C15F14N3O2Cr (P-1, No. 2) was studied in ML-r2SCAN+rVV10 shifted to the HSE06 gap, where its refractive index at 589 nm equals 1.82.

Ta6ZnSn (Pm-3) was studied in ML-DFT (r2SCAN), where its interband ε2 (0.5 eV) equals 80.

Within ML-r2SCAN+U, VP2O7 (C2/c, No. 15) is found to have a predicted least direct gap slope with log volume of 0.64 eV.

Pd3AuGa4 (R3, No. 146) was studied in ML-DFT (r2SCAN) (remark: probably metallic, and in good metals electrons carry most of the heat), where its minimum lattice thermal conductivity equals 0.806 W/(m K).

HfAsS3 (C2/m, No. 12) was studied in ML-r2SCAN+rVV10, where its predicted least direct gap equals 0.91 eV.

ScAlF6 (P312) was studied in ML-r2SCAN shifted to the HSE06 gap, where its Abbe number equals 103.

Mg2Nb2SiWO12 (P3, No. 143) was studied in ML-r2SCAN shifted to the HSE06 gap, where its refractive index at long wavelengths equals 2.10.

Within ML-DFT (r2SCAN), Li6GaSn2Au3 (P-42m, No. 111) is found to have a hydrostatic bulk modulus of 59 GPa.

Within ML-revTPSS, PdGe (palladium monogermanide) (Pnma, No. 62) is found to have a volume of 15.9 Å³ per atom.

Sc2FeCrO6 (R3, No. 146) was studied in ML-r2SCAN+U and HSE06, where its largest clamped film e31f equals 0.78 C/m².

Within ML-r2SCAN+rVV10, TiMn3RuAs4 (P21/m, No. 11) is found to have a largest atomic moment of 3.77 μB.

Within ML-hybrid DFT (HSE06), Ba2SrSc2MoO9 (P-3m1) is found to have a volume of 13.7 Å³ per atom.

Within ML-DFT (r2SCAN), CaMg2GaSi2Cl10F5 (P21/m, No. 11) is found to have a cohesive energy with spin-orbit coupling of 4.04 eV/atom.

CaTi2SnO6 (Pmm2, No. 25) was studied in ML-r2SCAN shifted to the HSE06 gap, where its onset of direct absorption at 10 per μm equals 3.44 eV.

Rh2Nb4Mo (R-3m, No. 166) was studied in ML-DFT (r2SCAN), where its elastic constant (C13) equals 156 GPa.

Within ML-r2SCAN+rVV10, C13H18N4O2 (P-1) is found to have a distance to the next conduction band of 0.07 eV.